Estimates for ideal, clean interfaces

estimated r²SCAN+rVV10 predicts that Pm-3m LaMg(100) on Fm-3m Cu(110) has an ideal work of separation (W$_{sep}$) of 2.55 J/m2.
estimated r²SCAN+rVV10 gives Immm Nb3B4(001) on Cmcm HfGe2(021) an ideal work of separation (W$_{sep}$) of 3.52 J/m2.
estimated r²SCAN+rVV10 predicts that Fm-3m HoTe(100) on P42/mnm MgF2(100) (remark: this method failed a lab check: work of separation) has an ideal work of separation (W$_{sep}$) of 0.59 J/m2.
estimated r²SCAN+rVV10 predicts that the tetragonal TaAs(001)/hexagonal AlN(10$\bar{1}$0) interface (remark: this method failed a lab check: work of separation) has an ideal work of separation (W$_{sep}$) of 2.76 J/m2.
estimated r²SCAN+rVV10 gives Cmc21 Si2N2O(010) on F-43m InSb(100) an ideal work of separation (W$_{sep}$) of 1.22 J/m2.
estimated r²SCAN+rVV10 gives the cubic Au(110)/cubic NbFeSb(110) interface (remark: this method failed a lab check: work of separation) an ideal work of separation (W$_{sep}$) of 2.78 J/m2.
estimated r²SCAN+rVV10 predicts that the tetragonal FeNi(001)/cubic Bi$_{12}$GeO$_{20}$(100) interface (remark: this method failed a lab check: work of separation) has an ideal work of separation (W$_{sep}$) of 1.75 J/m2.
estimated r²SCAN+rVV10 predicts that the hexagonal PtSb(10$\bar{1}$1)/monoclinic TiO(20$\bar{1}$) interface has an ideal work of separation (W$_{sep}$) of 3.57 J/m2.
estimated r²SCAN+rVV10 gives the hexagonal Zr$_{2}$N$_{2}$S(0001)/cubic PbS(111) interface an ideal work of separation (W$_{sep}$) of 0.44 J/m2.
estimated r²SCAN+rVV10 predicts that the cubic ScSe(100)/orthorhombic Ca$_{2}$Ge(001) interface (remark: this method failed a lab check: work of separation) has an ideal work of separation (W$_{sep}$) of 0.8 J/m2.
estimated r²SCAN+rVV10 gives the cubic ScB$_{12}$(110)/cubic YMg(110) interface an ideal work of separation (W$_{sep}$) of 3.97 J/m2.
estimated r²SCAN+rVV10 gives the cubic Pt(110)/orthorhombic La$_{2}$TiO$_{5}$(001) interface (remark: this method failed a lab check: work of separation) an ideal work of separation (W$_{sep}$) of 2.03 J/m2.
estimated r²SCAN+rVV10 predicts that the tetragonal MoSi$_{2}$(110)/cubic LiZn(111) interface has an ideal work of separation (W$_{sep}$) of 1.9 J/m2.
estimated r²SCAN+rVV10 gives the hexagonal WC(10$\bar{1}$1)/tetragonal PrSF(001) interface (remark: this method failed a lab check: work of separation) an ideal work of separation (W$_{sep}$) of 2.03 J/m2.
estimated r²SCAN+rVV10 gives P-4m2 AlInP2(112) [zincblende (110)] on I41/amd TiO2(112) an ideal work of separation (W$_{sep}$) of 0.54 J/m2.
estimated r²SCAN+rVV10 gives the tetragonal NbP(001)/tetragonal CdAs$_{2}$(110) interface (remark: this method failed a lab check: work of separation) an ideal work of separation (W$_{sep}$) of 2.94 J/m2.